Surrogate-model predictions

Formula & Space group & Case & Method & Result \\
\hline
wurtzite ZnO & P63mc & S on O's site next to Sn on Zn's site & ML-predicted HSE06 & pairing energy (($\mathrm{S_{O}}$-$\mathrm{Sn_{Zn}}$)$^{••}$ formed from $\mathrm{S_{O}}^{×}$ + $\mathrm{Sn_{Zn}}^{••}$, energy released on pairing) -0.03 eV \\
bixbyite In2O3 & Ia-3 & Mg on In's site next to interstitial O & ML-predicted HSE06 & pairing energy (Fermi level at the conduction band minimum, energy released on pairing) 0.18 eV \\
rutile SnO$_{2}$ & #136 & carbon substitutional on oxygen paired with the copper interstitial & ML-HSE06 & pairing energy (($\mathrm{C_{O}}$-$\mathrm{Cu_{i}}$)$^{•••}$ formed from $\mathrm{C_{O}}^{••}$ + $\mathrm{Cu_{i}}^{•}$, energy released on pairing) 0.01 eV \\
baddeleyite (ZrO$_{2}$) & - & carbon interstitial paired with the hydrogen interstitial & estimated HSE06 & pairing energy (($\mathrm{C_{i}}$-$\mathrm{H_{i}}$)$^{•}$ formed from $\mathrm{C_{i}}^{×}$ + $\mathrm{H_{i}}^{•}$, energy released on pairing) 0.84 eV \\
3C-SiC & F-43m & C on Si's site next to In on C's site & surrogate HSE06 & pairing energy (Fermi level in the middle of the gap, energy released on pairing) 2.26 eV \\
α-Al$_{2}$O$_{3}$ & - & fluorine substitutional on oxygen paired with the nickel interstitial & ML-HSE06 & pairing energy (neutral defects, energy released on pairing) 1.45 eV \\
monoclinic HfO$_{2}$ & - & iron substitutional on hafnium paired with a tantalum substitutional on hafnium & surrogate HSE06 & pairing energy (($\mathrm{Fe_{Hf}}$-$\mathrm{Ta_{Hf}}$)$^{••}$ formed from $\mathrm{Fe_{Hf}}^{•}$ + $\mathrm{Ta_{Hf}}^{•}$, energy released on pairing) -0.18 eV \\
molybdenite (MoS$_{2}$) & #194 & aluminum substitutional on molybdenum paired with an oxygen substitutional on sulfur & ML-predicted HSE06 & pairing energy (($\mathrm{Al_{Mo}}$-$\mathrm{O_{S}}$)′′′ formed from $\mathrm{Al_{Mo}}$′′′ + $\mathrm{O_{S}}^{×}$, energy released on pairing) 0.26 eV \\